Rough figures, taken from calculations and perturbed at random

monoclinic HfO2, substitutional In on the Hf sublattice next to an O vacancy by approximate HSE06 → transition level for -2/-3 relative to the VBM 6.06 eV